Machine-learning estimates, not calculations

compound	method	remark	work of separation (WoS) [J m⁻²]
film of magnesium antimonide (10-11) on CaMg2Sb2(10-11)	estimated r²SCAN+rVV10	-	1.1
Cmcm NiB(110) on P63/mmc PtSb(10-10)	estimated r²SCAN+rVV10	-	1.82
film of hexagonal niobium nitride (10-11) on cubic lanthanum(100)	estimated r²SCAN+rVV10	-	2.92
I-4 Zr3Te(100) on P-6m2 MoC(11-20)	estimated r²SCAN+rVV10	-	4.11
film of ruthenium(10-10) on MgAu(110)	estimated r²SCAN+rVV10	-	3.36
film of Pd4Se(001) on lanthanum monotelluride (100)	estimated r²SCAN+rVV10	-	2.63
Pnnm CuSe2(101) on Fm-3m ScB12(111)	estimated r²SCAN+rVV10	-	1.99
I4/mmm La2BiO2(101) on Fm-3m PbS(111)	estimated r²SCAN+rVV10	this method failed a lab check: work of separation	0.94
Pm-3n Cr3Si(110) on P42/mnm MnO2(110)	estimated r²SCAN+rVV10	this method failed a lab check: work of separation	3.76
Fm-3m Ag(111) on Im-3m Cs(100)	estimated r²SCAN+rVV10	-	0.8
Pbcm PbO(100) on Pnma GeS(100)	estimated r²SCAN+rVV10	-	0.36
film of iron rhodium (100) on bismuth oxyselenide (101)	estimated r²SCAN+rVV10	this method failed a lab check: work of separation	2.13
film of zirconium silicon sulfide (001) on barium molybdate (001)	estimated r²SCAN+rVV10	this method failed a lab check: work of separation	0.38
film of tungsten disilicide (110) on scandium trialuminide (110)	estimated r²SCAN+rVV10	-	3
film of Ag2GeS3(100) on AlInN2(010) [wurtzite (10-10)]	estimated r²SCAN+rVV10	-	0.86
film of AuSn(10-11) on yttrium dihydride (111)	estimated r²SCAN+rVV10	-	1.6